These calculated values have been blurred a little, so none is exact.

Entry for Sn_{i} migration in bulk 2H-MoS2 (P63/mmc, hexagonal, net charge 0, unpaired electrons: 2) (remark: r2SCAN's barrier changed by -0.24 eV from the smaller supercell to the larger, so it may not be converged in the cell's size; In r2SCAN, at the lowest form, 2.0 electrons are in levels that lie above the host's conduction edge or under 0.15 eV below it, so they may be the host's, and the defect may not hold this charge there; In r2SCAN, at the highest saddle, 1.0 electrons are in levels that lie above the host's conduction edge or under 0.15 eV below it, so they may be the host's, and the defect may not hold this charge there; If the spin changes on the way, to 0 unpaired electrons, the barrier in r2SCAN could be as low as 0.82 eV): approximate DFT-r2SCAN E_mig within the (0 0 1) plane = about 0.88 eV.
Note on a hafnium–nitrogen defect pair (Hf_{In}–N_{O}) in c-In2O3: lowest energy found at a separation of 4.28 Å relative to the nearest-neighbor pair (charge state 0) with approximate DFT-r2SCAN is about -0.09 eV.
For a system consisting of a P4/mbm KAlF4 (001)/P4/mmm K2PdCl4 (001) stack, the approximate r2SCAN+rVV10 with HSE06 band edges electron barrier from the substrate into the film is 3.7 eV.
For reference, the approximate PBE0 complex binding energy for v_{Hf}′′′′ + H_{i}′ → (v_{Hf}–H_{i})′′′′′ (isolated defects minus complex) for a vacancy–hydrogen defect pair (v_{Hf}–H_{i}) in baddeleyite-type HfO2 (remark: the host may rearrange around v_Hf–H_i(-5); v_Hf–H_i(-5) may not be converged; v_Hf(-4) may not be converged) is about 0.06 eV.
The approximate DFT-r2SCAN result for the most negative segregation energy of Cu-doped Ag at 700 K is -0.75 eV.
If you need the solute-vacancy binding energy (positive = attractive) for vacancy-mediated vanadium diffusion on the copper sublattice in fcc Cu (Fm-3m, cubic), approximate DFT-r2SCAN gives about 0.01 eV.
System: the interface of Al0.5Ga0.5As grown on (001) GaAs; functional: approximate DFT-HSE06; electron barrier from GaAs into Al0.5Ga0.5As: about 0.02 eV.
For a vacancy–hydrogen defect pair (v_{Hf}–H_{i}) in monoclinic ordered Hf0.5Zr0.5O2 (Pc, monoclinic, ordered alloy structure) (remark: the host may rearrange around v_Hf–H_i(+2); a lower state of v_Hf–H_i(+2) may be missing; the host may rearrange around v_Hf–H_i(+1)), we find the approximate DFT-HSE06 (+1/+2) defect level below the bottom of the conduction band to be 4.72 eV.
The approximate DFT-r2SCAN prediction for the formation energy of a vacancy of W migration by the vacancy mechanism in Ti (P63/mmc, hcp, on Ti's site, paired with a vacancy of Ti) is about 2.3 eV.
Approximate r2SCAN (VASP, unrelaxed) predicts the electron barrier height shift for the Se-for-Si substitution in layer 4 of a-Ti0.50(Si,Ge)0.50/Si0.5Ge0.5 interface sample 14 (site 1, NN: 2 Ge + 2 Si) to be about -0.6 eV.
Approximate DFT-r2SCAN | a chlorine–germanium defect pair (Cl_{O}–Ge_{Ga}) in beta-Ga2O3 (C2/m, monoclinic) | lowest energy found at a separation of 3.65 Å relative to the nearest-neighbor pair (charge state +2) | -0.2 eV
For reference, the approximate DFT-r2SCAN complex binding energy for B_{Mg}• + Sc_{Mg}• → (B_{Mg}–Sc_{Mg})•• (isolated defects minus complex) for B on Mg's site next to Sc on Mg's site in MgO (Fm-3m) is -0.2 eV.
